1L-BiOCl supported on Mg(10-10) / ML-r²SCAN+rVV10 / rigid work of separation 0.5 J/m²
1L-MoS2 supported on NbS2 / ML-r²SCAN+rVV10 / rigid work of separation 0.3 J/m²
1L-WSi2N4 supported on As(01-12) / ML-r²SCAN+rVV10 / rigid work of separation 0.3 J/m²
1L-PdS2 supported on AuAl2(111) / ML-r²SCAN+rVV10 / rigid work of separation 1.4 J/m²
monolayer GaS on Ag(111) / ML-r²SCAN+rVV10 / rigid work of separation 0.4 J/m²
1L-HfSe2 supported on Cu(111) / ML-r²SCAN+rVV10 / rigid work of separation 0.9 J/m²
monolayer GaSe on MoSi2(110) / ML-r²SCAN+rVV10 / rigid work of separation 0.6 J/m²
1L-PtS2 supported on Bi(01-12) / ML-r²SCAN+rVV10 / rigid work of separation 0.4 J/m²